Calculated results with some random noise added

[approximate HSE06 hybrid DFT] monoclinic hafnium(IV) oxide [P2₁/c, monoclinic], Sn_Hf–Sn_Hf complex: (+1/0) donor level below the conduction band = 5.61 eV